# Properties predicted by machine learning

CuSnAs₂ (I4̄2d) by ML-r2SCAN+rVV10 → vibrational free energy (100 K) 21.4 meV/atom
Eu₄Gd₆C₁₅ (Imm2) by ML-r2SCAN → vibrational free energy (100 K) 68.9 meV/atom